Compound  Symmetry  Method  Predicted Eg [eV]
Ag2CdS3SeSn  Cm, #8  ML-DD-r2SCANH with spin-orbit coupling  1.3
Cu10H17N7O2  P-1, #2  ML-HSE06  2.2